Calculated results with some random noise added

1. beta-Ga2O3 [C2/m], Zn_Ga substitutional defect and the Li-on-Ga substitution side by side: approximate HSE06 energy released by the reaction Li_Ga(-1) + Zn_Ga(-1) → Li_Ga–Zn_Ga(-2) 0 eV
2. Hf0.5Zr0.5O2 in hafnia's polar orthorhombic form, with Hf and Zr in alternate (001) planes, nearest-neighbour configuration of the Mg_Hf substitutional defect and Ga at a site normally held by Hf: approximate HSE06 (remark: the host may rearrange around Ga_Hf–Mg_Hf(+1); the host may rearrange around Mg_Hf(+1); a lower state of Mg_Hf(+1) may be missing) binding energy of the complex formed via Ga_Hf(0) + Mg_Hf(+1) → Ga_Hf–Mg_Hf(+1) 0.95 eV